Surrogate-model predictions

[surrogate HSE06] wurtzite GaN in P63mc, first-neighbour pair formed by one Mn atom in an interstitial position and In on the Ga sublattice (remark: shallow levels aren't counted): position of the +3/+2 level above the VBM = 0.58 eV